Output of a DFT surrogate for known or invented materials:

compound; symmetry; functional; estimated band gap E_g [eV]
CsCe12O24; P2/m; ML-DFT-HSE06; 0.34
Ca3Mg3Te4N12; Cc; an ML model of an optimally tuned hybrid with spin-orbit coupling; 3.20
Hf2V2Cr3Mo2O22; P-1; ML-DFT-HSE06; 2.32
Ba4NiO6; R-3c; ML-DFT-HSE06; 2.56
Be9Zn2HgS12; C2/m; ML-DD-RSH-CAM with spin-orbit coupling; 3.83
K2Cu3GaSe4; C222; ML-DFT-HSE06; 1.74
Mg2B; Pnnm; ML-DFT-HSE06; 0.00
BaSbTe3; P21/c; ML-DFT-HSE06; 0.74